Estimated by a model fitted to DFT

formula; case; functional; remark; result
sapphire (Al2O3); Nb on Al's site next to Si on Al's site; ML-HSE06; shallow levels aren't counted; transition level for +3/+2 relative to the VBM 3.32 eV
4H-SiC; P_C-Ru_Si complex; ML-estimated HSE06; shallow levels aren't counted; thermodynamic +1/0 level above the valence band 1.7 eV